However they are worded, all statements below give machine-learned estimates of the named method's results, not calculations or measurements. Some random noise has been added.

With the estimated HSE06 hybrid DFT functional, the binding energy (positive if they attract) (between neutral defects) for Zr on Y's site next to interstitial Cu in cubic Y2O3 (Ia-3) works out to 0.6 eV.
With estimated HSE06 hybrid DFT, the binding energy (positive if they attract) (between neutral defects) for the Li_C–V_C center in C (Fd-3m) is 5.5 eV.
[estimated HSE06 hybrid DFT] The binding energy Eb for neutral pair from neutral constituents (isolated defects minus complex) for Cl on P's site next to interstitial S in zinc-blende GaP (F-43m) is about 2.30 eV.
If estimated HSE06 hybrid DFT is used for a defect pair of a missing gallium atom and aluminum substituting for zinc in InGaZnO$_{4}$ (P2/m, ordered mixed crystal), the resulting E$_{bind}$ (neutral defects, positive means attraction) is 2.8 eV.
